compound  symmetry  system  theory  result
ordered MnTe₀.₂₅Se₀.₇₅  R3m, #160  -  ML-r2SCAN  isotope-pure κph at T = 300 K, averaged over directions (BTE, r2SCAN) 4.5 W/(m·K)
BaHfN2  Cmce  temperature: 300  ML-r2SCAN  isotope-pure κph at T = 300 K, averaged over directions (BTE, r2SCAN) 3.6 W/(m·K)
CaPbFeNbO₆  Cmcm, #63  temperature: 300 K  ML-r2SCAN+U  lattice thermal conductivity κ_pure of isotopically pure material 2.34 W/(m·K)
Ta₄Pt₅Sn₄Ge  Fdd2, #43  temperature: 300 K  ML-r2SCAN+rVV10  lattice thermal conductivity κ_pure of isotopically pure material 9.6 W/(m·K)
silver orthovanadate  Pnma, #62  -  ML-r2SCAN  isotope-pure κph at T = 300 K, averaged over directions (BTE, r2SCAN) 0.70 W/(m·K)
Ba₂Ag₂TlF₁₂  P1̄, #2  temperature: 300 K  ML-r2SCAN  lattice thermal conductivity κ_pure of isotopically pure material 1.09 W/(m·K)
CdIn2Se4  Fd-3m  at 300 K  ML-r2SCAN  lattice thermal conductivity κ_pure of isotopically pure material 3.14 W/(m·K)
NaGaSeS  I212121  -  ML-r2SCAN+rVV10  isotope-pure κph at T = 300 K, averaged over directions (BTE, r2SCAN) 1.41 W/(m·K)
In₇Se₉S  Cm, #8  temperature: 300 K  ML-r2SCAN+rVV10  lattice thermal conductivity κ_pure of isotopically pure material 0.88 W/(m·K)
RhSnS  Pbca, #61  temperature: 300  ML-r2SCAN+rVV10  isotope-pure κph at T = 300 K, averaged over directions (BTE, r2SCAN) 14.5 W/(m·K)
Ca₆HfSe₈  Fm3̄m, #225  temperature: 300 K  ML-r2SCAN  lattice thermal conductivity κ_pure of isotopically pure material 4.4 W/(m·K)
BaAl2P2  P21/c  -  ML-r2SCAN+rVV10  isotope-pure κph at T = 300 K, averaged over directions (BTE, r2SCAN) 3.5 W/(m·K)